| Crystal | Space group | Method | Intensity of the strongest IR band [km/mol] |
|---|---|---|---|
| CuScSe2 | C2/m | ML-r²SCAN | 495 |
| spinel Tm$_2$CdS$_4$ | - | ML-r2SCAN+rVV10 and r2SCAN | 1889 |
| MgCa$_2$WO$_6$ | R3, no. 146 | ML-r²SCAN | 2170 |
| BaCa$_2$As$_2$ | P$\bar{3}$m1, no. 164 | ML-r2SCAN+rVV10 and r2SCAN | 682 |
| Au$_2$NiF$_9$ | C2, no. 5 | ML-r2SCAN+U and PBEsol+U | 624 |
| CuZn$_3$AlS$_5$ | Cmcm, no. 63 | ML-r²SCAN | 595 |
| BaCaAg$_2$S$_2$F$_2$ | P4mm, no. 99 | ML-r²SCAN | 850 |
| AgSn(HPO$_4$)F | Pnma, no. 62 | ML-r2SCAN+rVV10 and r2SCAN | 1671 |
| La$_2$ZrO$_5$ | I4/m, no. 87 | ML-r2SCAN and PBEsol+U | 2416 |
| CaSO$_4$ (calcium sulfate) | Cmce, no. 64 | ML-r²SCAN | 994 |
| ZnAl2SeS3 | P1 | ML-r²SCAN | 568 |
| PbCuLaTe2Se | Cmcm | ML-r2SCAN+rVV10 and r2SCAN | 408 |
| BaSi3O6 | C2/m | ML-r2SCAN+U and PBEsol+U | 1852 |
| K$_2$NaHoF$_6$ | I4/m, no. 87 | ML-r²SCAN | 585 |
| POF | Cc, no. 9 | ML-r2SCAN+rVV10 and r2SCAN | 716 |
| BaSrHg$_2$Sb$_2$O$_8$ | Pnma, no. 62 | ML-r²SCAN | 1445 |